Approximate values from a learned model for possibly hypothetical materials:

ML-r2SCAN+U+rVV10 run on VRbAt3 (space group P63/mmc, hexagonal) finished: elastic stiffness C44 = 3.8 GPa
ML-r2SCAN+rVV10 run on Bi2RuCs2 (space group Cmcm, orthorhombic) finished: elastic stiffness C44 = 7.4 GPa
ML-r2SCAN run on Ca3PdN3 (space group P4/mmm) finished: elastic stiffness C44 = 33.9 GPa
ML-r2SCAN run on LaMgSb2Ga2 (space group P-3m1, trigonal) finished: elastic stiffness C44 = 24.3 GPa
ML-r2SCAN run on InLiF4 (space group C2/c, monoclinic) finished: elastic stiffness C44 = 35.2 GPa
ML-r2SCAN+rVV10 run on NbTaS4 (space group Pm, monoclinic) finished: elastic stiffness C44 = 11.9 GPa
ML-r2SCAN run on Ca4Mg4Cd2Ag2O15 (space group Pna21) finished: elastic stiffness C44 = 57.0 GPa
ML-r2SCAN run on ScMnPdZn (space group F-43m) finished: elastic stiffness C44 = 60.6 GPa
ML-r2SCAN run on Ga6ZnSc5 (space group Immm, orthorhombic) finished: elastic stiffness C44 = 63.0 GPa
ML-r2SCAN run on SnPd4Y (space group Cmmm, orthorhombic) finished: elastic stiffness C44 = 32.3 GPa
ML-r2SCAN run on GaPt2Sc (space group Fm-3m, cubic) finished: elastic stiffness C44 = 48.8 GPa
ML-r2SCAN run on Y3CuCr2In3 (space group P-62m) finished: elastic stiffness C44 = 65.8 GPa
ML-r2SCAN run on Au4Ir2Zn3 (space group Pnma, orthorhombic) finished: elastic stiffness C44 = 53.2 GPa
ML-r2SCAN run on Se3Rh2 (space group P4/mmm, tetragonal) finished: elastic stiffness C44 = 31.8 GPa
ML-r2SCAN+rVV10 run on C6H11BrNO2Rh (space group P-1, triclinic) finished: elastic stiffness C44 = 6.4 GPa
ML-r2SCAN run on InNbBe18Ca2N16 (space group Pbcm, orthorhombic) finished: elastic stiffness C44 = 127.8 GPa